Learned estimates of DFT results for known or invented materials:

Cr$_2$H$_{12}$N$_2$O$_{11}$ [No. 2] was studied in ML-r²SCAN+rVV10, where its ∂E$_g$/∂p equals -2 meV/GPa.
Within ML-r²SCAN, radium carbonate [No. 61] is found to have a ∂E$_g$/∂p of 89 meV/GPa.